Estimates for ideal, clean interfaces

Compound & Method & Remark & Result \\
\hline
PdCoO2(01-15) [R-3m] on a MgI2(0001) [P-3m1] substrate & estimated r²SCAN+rVV10 & this method failed a lab check: work of separation & ideal work of separation (W_sep) 0.71 J m⁻² \\
KCl(110) [Fm-3m] on a RbHoO2(10-14) [R-3m] substrate & estimated r²SCAN+rVV10 & - & ideal work of separation (W_sep) 0.38 J m⁻² \\
HfGe2(010) [Cmcm] on a La3TaO7(100) [Cmcm] substrate & estimated r²SCAN+rVV10 & this method failed a lab check: work of separation & ideal work of separation (W_sep) 1.03 J m⁻² \\
Ga2AsP(100) [P-4m2] [zincblende (110)] on a CaPtF6(01-12) [R-3] substrate & estimated r²SCAN+rVV10 & - & ideal work of separation (W_sep) 0.69 J m⁻² \\
R-3m LiPb(01-12) on I-42d CuAlSe2(101) & estimated r²SCAN+rVV10 & this method failed a lab check: work of separation & ideal work of separation (W_sep) 0.59 J m⁻² \\
SrTiO3(100) [Pm-3m] on a Cu2ZnGeTe4(001) [I-4] substrate & estimated r²SCAN+rVV10 & - & ideal work of separation (W_sep) 0.95 J m⁻² \\
P4/mbm Nb3Si2(100) on Fm-3m ErSb(100) & estimated r²SCAN+rVV10 & - & ideal work of separation (W_sep) 2.06 J m⁻² \\
Pnma PdGe(011) on I-42d AgGaTe2(101) & estimated r²SCAN+rVV10 & this method failed a lab check: work of separation & ideal work of separation (W_sep) 0.91 J m⁻² \\
CaCl2(110) [Pnnm] on an InAs(100) [F-43m] substrate & estimated r²SCAN+rVV10 & - & ideal work of separation (W_sep) 0.36 J m⁻² \\
Ba3In2O6(001) [I4/mmm] on a BiOF(001) [P4/nmm] substrate & estimated r²SCAN+rVV10 & - & ideal work of separation (W_sep) 0.55 J m⁻² \\
Fm-3m Pt(100) on R-3m KYS2(10-14) & estimated r²SCAN+rVV10 & this method failed a lab check: work of separation & ideal work of separation (W_sep) 1.7 J m⁻² \\
Ni3Sn4(001) [C2/m] on a PmPo(100) [Fm-3m] substrate & estimated r²SCAN+rVV10 & - & ideal work of separation (W_sep) 1.39 J m⁻² \\
R-3m B13C2(01-15) on Immm Na2PtO2(011) & estimated r²SCAN+rVV10 & this method failed a lab check: work of separation & ideal work of separation (W_sep) 1.31 J m⁻² \\
Ti5Al2C3(0001) [R-3m] on an Ir(100) [Fm-3m] substrate & estimated r²SCAN+rVV10 & - & ideal work of separation (W_sep) 6.65 J m⁻² \\
Cr(110) in contact with B-terminated aluminium diboride-type TiB2(0001) & estimated r²SCAN+rVV10 & this method has passed no lab check, and failed one on pairs that react & separation work 5.52 J m⁻² \\
Ir3Si(101) [I4/mcm] on a CuAlS2(103) [I-42d] substrate & estimated r²SCAN+rVV10 & this method failed a lab check: work of separation & ideal work of separation (W_sep) 2.1 J m⁻² \\
Ni3C(10-14) [R-3c] on a ZrRu(100) [Pm-3m] substrate & estimated r²SCAN+rVV10 & - & ideal work of separation (W_sep) 4.9 J m⁻² \\
InSe(0001) [P63/mmc] on a ThSiO4(100) [I41/amd] substrate & estimated r²SCAN+rVV10 & - & ideal work of separation (W_sep) 0.3 J m⁻² \\
Pnma ZrPtGe(101) on Pm-3m ZrIr3(100) & estimated r²SCAN+rVV10 & - & ideal work of separation (W_sep) 4.95 J m⁻² \\
Ba2PbO4(112) [I4/mmm] on a GeSe(100) [Pnma] substrate & estimated r²SCAN+rVV10 & - & ideal work of separation (W_sep) 1.01 J m⁻² \\
SrIn2P2(0001) [P63/mmc] on a La2O3(01-11) [P-3m1] substrate & estimated r²SCAN+rVV10 & - & ideal work of separation (W_sep) 1.34 J m⁻² \\
InTe(110) [Fm-3m] on a NbAs(001) [I41md] substrate & estimated r²SCAN+rVV10 & - & ideal work of separation (W_sep) 2.48 J m⁻² \\
TiSe2(0001) [P-3m1] on a LaPb3(111) [Pm-3m] substrate & estimated r²SCAN+rVV10 & - & ideal work of separation (W_sep) 0.8 J m⁻² \\
Pa-3 CuS2(110) on Pca21 Bi2MoO6(100) & estimated r²SCAN+rVV10 & this method failed a lab check: work of separation & ideal work of separation (W_sep) 0.42 J m⁻² \\